Machine-learning estimates, not calculations

Mo5Si3(100)/RuGe(100) interface | surrogate r²SCAN+rVV10 (remark: this method failed a lab check: work of separation) | separation work 4.2 J/m²
TaSb2(001)/AlGaN2(100) [wurtzite (11-20)] interface | surrogate r²SCAN+rVV10 (remark: this method failed a lab check: work of separation) | separation work 2.19 J/m²
TmAu(100)/Ni3Sn4(20-1) interface | surrogate r²SCAN+rVV10 | separation work 2.81 J/m²
P21/c NdPO4(010) on Fm-3m BaS(100) | surrogate r²SCAN+rVV10 | separation work 0.46 J/m²
Zn(0001) on PbWO4(001) | surrogate r²SCAN+rVV10 (remark: this method failed a lab check: a work of adhesion's change between two substrates) | ideal work of separation (W_sep) 0.45 J/m²
Ca4Bi2O(001)/SrCl2(110) interface | surrogate r²SCAN+rVV10 | separation work 0.72 J/m²
Y5Ge3(0001)/rhombohedral Ga2O3(0001) interface | surrogate r²SCAN+rVV10 (remark: this method failed a lab check: work of separation) | separation work 3 J/m²
Os(10-10)/Mg2NF(001) interface | surrogate r²SCAN+rVV10 (remark: this method failed a lab check: work of separation) | separation work 2.04 J/m²
I4/mmm La2O2Te(101) on Cmcm BaZnOS(110) | surrogate r²SCAN+rVV10 | separation work 1.34 J/m²
Pt3Sn(111) on Re-terminated ReB2(0001) | surrogate r²SCAN+rVV10 (remark: this method has passed no lab check, and failed one on pairs that react) | ideal work of separation (W_sep) 4.41 J/m²
Li2Te(111)/SiC2N4(111) interface | surrogate r²SCAN+rVV10 | separation work 0.79 J/m²
R-3c Ni3C(10-14) on Im-3m Nb(110) | surrogate r²SCAN+rVV10 | separation work 4.9 J/m²
Ni3Se2(01-12)/PdAs2(100) interface | surrogate r²SCAN+rVV10 | separation work 1.46 J/m²
ZnGeO3(0001)/cubic BN(111)B interface | surrogate r²SCAN+rVV10 | separation work 2.44 J/m²
SmRh(110)/Ni(110) interface | surrogate r²SCAN+rVV10 | separation work 3.62 J/m²
P-3m1 Ti2O(01-11) on P-3m1 CaMg2N2(10-11) | surrogate r²SCAN+rVV10 (remark: this method failed a lab check: work of separation) | separation work 1.3 J/m²
R-3m Sr3V2O8(01-12) on P31c Si3N4(10-10) | surrogate r²SCAN+rVV10 | separation work 2.02 J/m²
SrGa4(101)/α-W(100) interface | surrogate r²SCAN+rVV10 | separation work 3.82 J/m²
Ce(111) on Sr-terminated SrHfO3(010) | surrogate r²SCAN+rVV10 (remark: this method failed a lab check: a work of adhesion's change between two substrates) | ideal work of separation (W_sep) 1.32 J/m²
Sr(0001)/Ni2Si(101) interface | surrogate r²SCAN+rVV10 | separation work 2.3 J/m²
Zr2Ni(101)/MgTi2O5(110) interface | surrogate r²SCAN+rVV10 (remark: this method failed a lab check: work of separation) | separation work 1.93 J/m²
Pm-3m TiIr3(110) on P63mc CdBr2(0001) | surrogate r²SCAN+rVV10 (remark: this method failed a lab check: work of separation) | separation work 0.55 J/m²
TiTc(110)/HfO2(010) [Pbca] interface | surrogate r²SCAN+rVV10 (remark: this method failed a lab check: work of separation) | separation work 2.69 J/m²
MnIr(112)/CdBr2(0001) [4H polytype] interface | surrogate r²SCAN+rVV10 (remark: this method failed a lab check: work of separation) | separation work 0.53 J/m²